# Values estimated by a neural network for possibly hypothetical materials

Formula; Space group; Method; Remark; Highest zone-center phonon frequency [cm⁻¹]
monoclinic RhAgCa3S6; #15; ML-PBEsol+U; without LO-TO splitting; 361
tetragonal ZnCa4O5; #79; ML-DFT-r2SCAN; without LO-TO splitting; 472
monoclinic CoK2F4; #12; ML-r2SCAN+U; without LO-TO splitting; 454
Na6Be2O5; P42/mnm; ML-DFT-r2SCAN; without LO-TO splitting; 974
triclinic Al2SeSF2; #1; ML-r2SCAN+U; without LO-TO splitting; 647
monoclinic Sr2Si6O13; #12; ML-r2SCAN+U; without LO-TO splitting; 1187
triclinic Cu8N8H16BrF7; #1; ML-DFT-r2SCAN; without LO-TO splitting; 3596
triclinic CrBaSi2O8; #1; ML-DFT-r2SCAN; without LO-TO splitting; 1146
trigonal SrCa2S3; #164; ML-r2SCAN+rVV10; without LO-TO splitting; 307
monoclinic BaGd2Te5O14; #15; ML-DFT-r2SCAN; without LO-TO splitting; 800
monoclinic SnCu2Dy2Sb; #10; ML-DFT-r2SCAN; without LO-TO splitting; 206
monoclinic NdTl5Se4; #12; ML-HSEsol; without LO-TO splitting; 151
MgIn2O4; Fd-3m; ML-r2SCAN+U; without LO-TO splitting; 613
rhombohedral Sc8C3N4; #166; ML-DFT-r2SCAN; without LO-TO splitting; 691
triclinic PdAg4F7; #1; ML-DFT-r2SCAN; without LO-TO splitting; 506
YScAg2Te3Se; Cm; ML-r2SCAN+rVV10; without LO-TO splitting; 233
triclinic In2Ge3Sb2Te5Se4; #2; ML-r2SCAN+rVV10; without LO-TO splitting; 236
orthorhombic CdBeGe2As4; #62; ML-r2SCAN+rVV10; without LO-TO splitting; 507
monoclinic AsV2Se4; #12; ML-DFT-r2SCAN; without LO-TO splitting; 301
Sr5Sb3H; P42/nmc; ML-r2SCAN+rVV10; without LO-TO splitting; 826
orthorhombic V2Zn3S8; #64; ML-r2SCANh; without LO-TO splitting; 495
tetragonal HGaCl4; #112; ML-DFT-r2SCAN; without LO-TO splitting; 1415
trigonal Sn2SiO6; #162; ML-B3LYP; without LO-TO splitting; 775
monoclinic NaSbRhNbO6; #4; ML-r2SCAN+U; without LO-TO splitting; 823
trigonal GdCaNaF6; #143; ML-DFT-r2SCAN; without LO-TO splitting; 443
rhombohedral In4HgP4Se; #160; ML-DFT-r2SCAN; without LO-TO splitting; 328
trigonal Rh5Al2NbTaS5; #156; ML-r2SCAN+rVV10; without LO-TO splitting; 487
orthorhombic V3CaSr3Sb9O32; #38; ML-r2SCAN+U; without LO-TO splitting; 848
cubic Cu3Y3Sb4; #220; ML-r2SCAN+rVV10; without LO-TO splitting; 210
Mo2SeS3; P3m1; ML-DFT-r2SCAN; without LO-TO splitting; 458
Cs2Rb2CaAs2; R-3m; ML-r2SCAN+rVV10; without LO-TO splitting; 210
monoclinic ZnSi2Bi2; #14; ML-r2SCAN+rVV10; without LO-TO splitting; 402